Task: estimate the ML-r²SCAN with HSE06's shift result for non-crystalline Ta-La-O (cation ratio Ta:La = 85:15) (remark: a learned potential made the glass; this method failed a lab check).
Answer: estimated Tauc gap 4.74 eV

Q: What does ML-r²SCAN+rVV10 with HSE06 band edges give for a TmIn<sub>3</sub>(100)/SiGe(110) stack (remark: this method failed a lab check; 4f levels left out)?
A: The electron barrier is 0.79 eV.

Q: What does ML-r²SCAN give for Pr4Si2SeSO8 in Cc?
A: The static permittivity is 18.3.

Task: estimate the ML-r²SCAN result for Ca2Y2Rh3 in R-3m.
Answer: bulk modulus 63 GPa

Task: estimate the ML-r²SCAN result for ZrNb<sub>2</sub>Mo in Immm.
Answer: plasma frequency 6.08 eV

Q: What does ML-r²SCAN give for SrAuAmS<sub>3</sub> in Cmcm?
A: The plasma frequency is 1.22 eV.

Q: What does ML-DD-RSH-CAM with spin-orbit coupling give for YAlN<sub>2</sub> in Cm?
A: The estimated band gap is 3.43 eV.

Task: estimate the ML-PBE0 result for NaAlO<sub>3</sub> in Pnma.
Answer: energy of formation -1.93 eV/atom

Task: estimate the ML-r²SCAN+rVV10 result for potassium(110)/Al-ended vanadium aluminum carbide (0001) (remark: this method failed a lab check).
Answer: work of separation 0.87 J/m²

Q: What does ML-r²SCAN+rVV10 give for non-crystalline SiB<sub>0.351</sub> (2.741 g/cc) (remark: a learned potential made the glass)?
A: The formation energy is 0.32 eV/atom.

Q: What does ML-GGA-PBEsol give for Nb5CuB2 in I4/mcm?
A: The phonon-limited resistivity at 300 K is 60 μΩ cm.

Task: estimate the ML-r²SCAN with HSE06 band edges result for interstitial H in MnAlSi in I4mm (remark: further charges may be stable).
Answer: transition level above valence band (+1/0) 1.47 eV

Q: What does ML-r²SCAN give for W with I in solid solution (900 K)?
A: The free energy of segregation to grain boundaries is -2.32 eV.

Task: estimate the ML model of a dielectric-dependent hybrid+SOC result for the β-(In<sub>x</sub>Ga<sub>1−x</sub>)<sub>2</sub>O<sub>3</sub> (x = 0.125)–β-(Al<sub>x</sub>Ga<sub>1−x</sub>)<sub>2</sub>O<sub>3</sub> (x = 0.75) heterointerface, (001) orientation, at the in-plane lattice constant of β-Al<sub>0.25</sub>Ga<sub>1.75</sub>O<sub>3</sub> (remark: this method failed a lab check).
Answer: hole barrier from the first layer into the second 0.31 eV

Q: What does ML-r²SCAN+rVV10 with HSE06 band edges give for ML WSi<sub>2</sub>N<sub>4</sub> supported on ruthenium(10-11) (remark: this method failed a lab check)?
A: The electron barrier is 0.61 eV.

Task: estimate the ML-HSE result for Sr<sub>2</sub>MgP<sub>2</sub> in Cmc2<sub>1</sub>.
Answer: electronic permittivity 6.71